# Surrogate-model predictions for possibly hypothetical materials (not simulated directly)

Ca2TeCl6 (space group I4/m) was studied in ML-r²SCAN+rVV10, where its hole mass equals 5.7 m_e.
monoclinic K2UI2Cl4 (space group C2/m) was studied in ML-r²SCAN+U+rVV10, where its hole mass equals 9.0 m_e.
Li2LaIO6 (space group R-3) was studied in ML-DFT (r2SCAN), where its hole mass equals 3.4 m_e.
triclinic TaNS (space group P-1) was studied in ML-r²SCAN+rVV10, where its hole mass equals 1.05 m_e.
trigonal In2AlF9 (space group P321) was studied in ML-DFT (r2SCAN), where its hole mass equals 7.5 m_e.
Rb3BO3 (space group Amm2) was studied in ML-r²SCAN+rVV10, where its hole mass equals 6.3 m_e.
Within ML-DFT (r2SCAN), trigonal ScInTeO6 (space group P-31c) is found to have a hole mass of 5.1 m_e.
Within ML-r²SCAN+U, hexagonal SrRuO5 (space group P6422) is found to have a hole mass of 7.8 m_e.
ZnFe2(P2O7)2 (space group P1) was studied in ML-r²SCAN+U, where its hole mass equals 7.6 m_e.
NaLiHfGeO5 (space group P21) was studied in ML-r²SCAN+rVV10, where its hole mass equals 3.4 m_e.
Within ML-r²SCAN+rVV10, tetragonal Pa(IS3)4 (space group P42/n) is found to have a hole mass of 7.5 m_e.
triclinic C19H13ClN2 (space group P-1) was studied in ML-r²SCAN+rVV10, where its hole mass equals 7.6 m_e.
Within ML-r²SCAN+rVV10, Rb2Li2ThSe4 (space group C2/m) is found to have a hole mass of 1.55 m_e.
Within ML-r²SCAN+rVV10, RbAuS (space group Cmcm) is found to have a hole mass of 1.03 m_e.
trigonal Sr6N3HCl2 (space group P-3m1) was studied in ML-DFT (r2SCAN), where its hole mass equals 17.2 m_e.
RbK2InBr6 (space group R3) was studied in ML-r²SCAN+rVV10, where its hole mass equals 15.9 m_e.
Within ML-r²SCAN+rVV10, Cs5Tl5IClF8 (space group P-1) is found to have a hole mass of 2.88 m_e.
RbF (space group Fm-3m) was studied in ML-r²SCAN+rVV10, where its hole mass equals 4.0 m_e.
triclinic CaIn2N2 (space group P-1) was studied in ML-DFT (r2SCAN), where its hole mass equals 0.67 m_e.
Within ML-r²SCAN+U, Ba2CuTeO6 (space group Cmc21) is found to have a hole mass of 4.8 m_e.
triclinic RhSbS4 (space group P-1) was studied in ML-r²SCAN+rVV10, where its hole mass equals 1.35 m_e.
monoclinic Na2UWO6 (space group P21/c) was studied in ML-r²SCAN+U, where its hole mass equals 2.56 m_e.
Within ML-DFT (r2SCAN), cubic Fr2LiAlH6 (space group Fm-3m) is found to have a hole mass of 1.17 m_e.
cubic Li4PuO5 (space group F-43m) was studied in ML-r²SCAN+U, where its hole mass equals 8.5 m_e.
tetragonal Sr3Hf2Cd4Sb2O16 (space group P4mm) was studied in ML-DFT (r2SCAN), where its hole mass equals 2.02 m_e.
monoclinic Ba2CaUS6 (space group P21/c) (carriers: holes) was studied in ML-HSE06 with spin-orbit coupling where it matters, averaged at 300 K, where its mean hole mass in HSE06 equals 2.44 mₑ.
MgF2 (space group Cmce) was studied in ML-DFT (r2SCAN), where its hole mass equals 6.1 m_e.
Within ML-DFT (r2SCAN), LiCoMgH6 (space group P312) is found to have a hole mass of 12.0 m_e.
tetragonal Cs3YF6 (space group I4/mmm) was studied in ML-DFT (r2SCAN), where its hole mass equals 4.5 m_e.
In6TeSCl14 (space group P3m1) was studied in ML-r²SCAN+rVV10, where its hole mass equals 8.4 m_e.
trigonal KMgInBr6 (space group P-31c) was studied in ML-r²SCAN+rVV10, where its hole mass equals 7.4 m_e.
Within ML-DFT (r2SCAN), tetragonal CaLa2Cu2O7 (space group I4/mmm) is found to have a hole mass of 0.54 m_e.